Machine-learning estimates, not calculations

compound, symmetry, system, method, migration barrier [eV]
α-quartz SiO2, P3221, "vacancy-assisted diffusion of substitutional Se on O sites, q=+2", surrogate r2SCAN, 3.75
4H-SiC, P63mc, "vacancy-assisted diffusion of substitutional Bi on C sites, q=-2", estimated r2SCAN, 4.23
fluorite-type CaF2, Fm-3m, "vacancy-assisted diffusion of substitutional Sr on Ca sites, q=-2", ML-r2SCAN, 2.5
TiO2, I41/amd, "Mn migration by the interstitial mechanism, anatase, charge +2", estimated r2SCAN, 0.78
monoclinic ZrO2, P21/c, "diffusion of interstitial vanadium, q=+2", surrogate r2SCAN, 2.78